Approximate values from a learned model for known or invented materials:

Calculations on monoclinic C18H12N2S2 (C2) with ML-r2SCAN+rVV10 yield a predicted minimum direct band gap with spin-orbit coupling of 3.11 eV.
With ML-DFT-HSE06, we obtain for monoclinic Cs4CuAgSnSb (P2/c) a predicted minimum direct band gap with spin-orbit coupling of 1.21 eV.
With ML-DFT-HSE06, we obtain for orthorhombic thallium molybdenum oxide Tl2MoO4 (Pnma) a predicted minimum direct band gap with spin-orbit coupling of 4.21 eV.
Calculations on orthorhombic cesium actinium mercury telluride CsAcHgTe3 (Cmcm) with ML-r2SCAN+rVV10 yield a predicted minimum direct band gap with spin-orbit coupling of 1.20 eV.
With ML-DFT-HSE06, we obtain for Rb2Li2TeSe (P63mc) a predicted minimum direct band gap with spin-orbit coupling of 2.85 eV.
With ML-GW (G₀W₀@r2SCAN), we obtain for Ca2HfO4 (I4/m) a predicted minimum direct band gap with spin-orbit coupling of 6.26 eV.
With ML-DFT-HSE06, we obtain for GeCl2 (R-3m) a predicted minimum direct band gap with spin-orbit coupling of 3.73 eV.
With ML-DFT-r2SCAN, we obtain for BaSnSi3O9 (P-6c2) a predicted minimum direct band gap with spin-orbit coupling of 4.93 eV.